Estimates, from a fitted model

Columns: ML-estimated band gap [electronvolts]; ML-estimated point of fusion [K]
Cs4Ag2Bi2SeCl16, 2.5, 732
BaZr0.96Cr0.04O3, 4.1, 2838
Sr2Eu7H15I3, 1.7, 1119
Na6Be3Sn3Sb6As2, 0.60, 874
Ba1.6Sr0.4AgSi3, 0.30, 1428
Na2ZnS0.06Ge1.94Se6, 2.4, 842
Ba4Ga4SiH16, 3.0, 825
Cs2Os0.97Rh0.03F6, 2.0, 821